Learned estimates of DFT results for possibly hypothetical materials.

[ML-GGA-PBEsol] potassium lutetium carbide (K2LuC) (space group R3m, rhombohedral): heat of formation = -0.08 eV atom⁻¹